Machine-learning estimates, not calculations

I4/mmm TiH2(101) on P-3m1 HfS2(0001)
functional: ML-estimated r2SCAN+rVV10
remark: this method failed a lab check: work of separation
work of separation: 0.57 J/m²

IrO2(100) [P42/mnm] on a Ni3Si(100) [Pm-3m] substrate
functional: ML-estimated r2SCAN+rVV10
work of separation: 3.25 J/m²

Sn(110) [I41/amd] on an Ag(110) [Fm-3m] substrate
functional: ML-estimated r2SCAN+rVV10
work of separation: 1.86 J/m²

F-43m BeTe(111)B on Fm-3m Na2O(111)
functional: ML-estimated r2SCAN+rVV10
work of separation: 1.15 J/m²

Ti3AlC(111) [Pm-3m] on a NbRu(111) [P4/mmm] substrate
functional: ML-estimated r2SCAN+rVV10
work of separation: 4.74 J/m²

Tl(0001) on TiO2(101) (anatase structure)
functional: ML-estimated r2SCAN+rVV10
remark: this method failed a lab check: a work of adhesion's change between two substrates
work of separation: 0.5 J/m²

Fm-3m Pb(111) on Pa-3 PtAs2(110)
functional: ML-estimated r2SCAN+rVV10
remark: this method failed a lab check: work of separation
work of separation: 1.38 J/m²

Nb2AlC(0001) [P63/mmc] on a ZrB12(111) [Fm-3m] substrate
functional: ML-estimated r2SCAN+rVV10
work of separation: 8.13 J/m²